Approximate values from a learned model for real and hypothetical materials:

formula, space group, functional, hole mass [m_e]
ScSbCl7, R3, ML-r2SCAN+rVV10, 9.9
ordered MnTe0.875Se0.125, "R3m, #160", ML-r2SCAN+rVV10, 0.76